Estimated by a model fitted to DFT

{"formula": "RbLaSe₂(10-14)/PtO₂(010)", "xc": "surrogate r2SCAN+rVV10", "ideal work of separation [J m-2]": 1.3}
{"formula": "ScPd₃(100)/tetragonal YSi₂(001)", "xc": "surrogate r2SCAN+rVV10", "ideal work of separation [J m-2]": 4.6}
{"formula": "Im-3m Nb(110) on Pnma LaLuO3(001)", "xc": "surrogate r2SCAN+rVV10", "remark": "this method failed a lab check: work of separation", "ideal work of separation [J m-2]": 2.1}
{"formula": "In(101) bonded to N-terminated Ti₃AlN(111)", "xc": "surrogate r2SCAN+rVV10", "remark": "this method has passed no lab check, and failed one on pairs that react", "ideal work of separation [J m-2]": 1.5}
{"formula": "Ni₂Ge(100)/TaN(10-11) (P-62m)", "xc": "surrogate r2SCAN+rVV10", "ideal work of separation [J m-2]": 2.7}
{"formula": "P63mc AlN(0001)A on P42/nmc ZrO2(101)", "xc": "surrogate r2SCAN+rVV10", "ideal work of separation [J m-2]": 2.6}
{"formula": "InN(11-20)/Sc₂Te₃(001)", "xc": "surrogate r2SCAN+rVV10", "ideal work of separation [J m-2]": 0.8}
{"formula": "Fm-3m Co(110) on P21/m TaS3(10-2)", "xc": "surrogate r2SCAN+rVV10", "ideal work of separation [J m-2]": 2.1}